At the ML model of the study of a defect (r²SCAN+rVV10, against HSE06's band edges, with one trapped carrier's self-interaction removed) level, nitrogen on the tellurium site (N_Te) in SeTeZn2 (space group R3m) (remark: further charges may be stable) shows a defect formation energy for a midgap Fermi level, minimized over the allowed atomic chemical potentials of 1.36 eV.
At the ML-HSE06 level, Ca2LuO6Y (space group Pbam) shows an optical permittivity ε_opt of 3.53.
At the ML-r2SCAN level, GePd3S8 (space group C222) shows a static dielectric constant ε0 of 12.8.
At the ML-r2SCAN level, the Ag2O4Sc(1 1 0) surface (space group C2/c) (from the bulk band edges) shows a VBM depth below vacuum of 6.15 eV.
At the ML-r2SCAN level, CsMgPO4 (space group Pnma) shows an effective mass of a hole (m*h) of 4.8 m_0.
At the ML-r2SCAN level, Ag and Zn on each other's sites in Ca3Tl3ZnAgBr12 (space group P-1) (charge: 0) shows a total energy change on exchanging the positions of two nearby atoms of 0.32 eV.
According to ML-r2SCAN, amorphous Sc65Ti35 oxide (remark: a learned potential made the glass) has a static relative permittivity of 23.8.
According to ML-r2SCAN, MgPd2Sb2Zr (space group I-42d) has an electron band mass of 0.71 m_0.
At the ML-r2SCAN level, a neutral nitrogen-site vacancy (V_N) in N2NbTi2 (space group C2/m) (N-rich limit) shows a formation energy of 3.43 eV.
At the ML-r2SCAN level, YNa(SO4)2 (space group P21/m) shows a static dielectric constant ε0 of 7.1.
At the ML model of a learned potential level, amorphous Al64Si36 oxynitride with 29% N shows a specific mass of 2.84 g/cm3.
According to ML-r2SCAN, the MoN5Ta2(0 1 0) surface (space group P21/c) has an E_surf of 1.33 J/m^2.
At the ML-r²SCAN+rVV10 level, Br3CuRb2 (space group Pnma) (remark: without LO-TO splitting) shows a maximum zone-center phonon frequency (no LO-TO splitting) of 165 1/cm.
At the ML-r2SCAN level, Ca4Cu9MgPd42 (space group Immm) shows an average linear thermal expansion coefficient at 300 K of 12.7 ppm/°C.
According to ML-r²SCAN+rVV10, Br8Ge2KY (space group P-1) has an effective mass of a hole (m*h) of 1.87 m_0.
According to ML-r²SCAN+rVV10, a-As42Te24Se34 (at.%) (remark: a learned potential made the glass) has a Young's modulus of 16.8 GPa.